Predictions of a model fitted to DFT for possibly hypothetical materials (not simulated directly)

At the ML-r2SCAN level, the (001) surface of ThRuAl2 [Cmcm] shows an E_vac − EF of 3.99 eV.
According to ML-HSE06, ZrV2S4 [Cm] has an estimated bandgap energy of 1.26 eV.
At the ML-r2SCAN level, GaInOSc2 [P-1] shows a bulk elastic modulus of 86 GPa.
According to ML-r²SCAN+U, Mg3NiO4 [Cm] has a mh* of 4.5 m₀.
According to an ML model of the study of adsorption in HSE06 (starting from r²SCAN+rVV10's structures), a (102) slab of As4In2Ra3 [C2/c] has a DFT-HSE06 adsorption energy of atomic oxygen of 0.30 eV.
According to ML-HSE06+SOC, Zn0.5Cd0.5Se0.9375Te0.0625/Hg0.3125Cd0.6875Se on a (110) InP substrate (remark: this method failed a lab check) has a VBO (Zn0.5Cd0.5Se0.9375Te0.0625 − Hg0.3125Cd0.6875Se) of -0.28 eV.
At the ML-r2SCAN level, Nb4N5 on AlGaAs2(001) shows an areal energy density of the interface of 1.41 J/m2.
At the ML-r2SCAN level, AgGaS3Zn [P-421m] shows an isotopically pure average lattice thermal conductivity at 300 K (r2SCAN, BTE) of 2.61 W/(m K).